SeO (selenium monoxide) in #70, (001)-oriented surface, from the bulk band edges; ML-r2SCAN+rVV10; valence band maximum below the vacuum level: 5.7 eV
α-cadmium chromate, (112)-oriented surface, from the bulk band edges; ML-HSE; valence band maximum below the vacuum level: 8.6 eV